Ni3GeS (Pmc21) by ML-r2SCAN+rVV10, quasi-harmonic to first order => mean linear thermal expansion at 300 K by r2SCAN 12.9 10⁻⁶/K
amorphous As28Ge4Te68 by ML-r2SCAN+rVV10 (remark: a learned potential made the glass) => formation energy 0.11 eV/atom
Ti8NiCu3 (P4/mmm) by ML-r²SCAN => plasma frequency 3.26 eV
glassy Ga0.82H0.18 (1.990 g/cc) by ML-r2SCAN+rVV10 (remark: a learned potential made the glass) => Young's modulus 69 GPa
AgZn2Mg2Li8Sr8 (No. 189), strontium–zinc anti-site defect pair, charge: 0 by ML-r²SCAN => energy to exchange two nearby atoms 1.16 eV
In3AsS(112) surface (No. 62) by ML-r2SCAN+rVV10 => work function 4.31 eV
Cu24Al4SiGe3(130) surface (No. 72) by ML-r²SCAN => work function 4.65 eV
Fe2TaSbO8 (No. 25), O on the Fe site by an ML model of the study of a defect (r2SCAN, against HSE06's band edges) (remark: further charges may be stable) => defect's formation energy in mid-gap, under the growth that favours it 4.94 eV
Hf2Ag9Zn (P4/mmm) by ML-r²SCAN => shear modulus 31.0 GPa
Au2Ta6C3(01-12) surface (No. 166) by ML-r²SCAN => work function 4.10 eV
Al3CuSe5 (No. 1) by ML-r2SCAN and r2SCAN+rVV10 => electronic permittivity 6.10
AgSbSe (No. 62) by ML-r2SCANh => predicted band gap 0.52 eV